Estimated by a model fitted to DFT

Within ML-estimated r²SCAN+rVV10, I-42d CuBS2(101) on Pnma SrCaSn(100) is found to have a work per unit area to separate the interface into two free surfaces of 1.45 J m-2. I4/mcm CuAl2(101) on R-3m Bi2GeTe4(0001) was studied in ML-estimated r²SCAN+rVV10 (remark: this method failed a lab check: work of separation), where its work per unit area to separate the interface into two free surfaces equals 0.61 J m-2. Within ML-estimated r²SCAN+rVV10, a cubic PdCu₃ (111)/bcc sodium (111) stack is found to have a work per unit area to separate the interface into two free surfaces of 1.44 J m-2. a hexagonal Zr₅Ge₃ (101̄0)/cubic niobium carbide (100) stack was studied in ML-estimated r²SCAN+rVV10, where its work per unit area to separate the interface into two free surfaces equals 3.28 J m-2.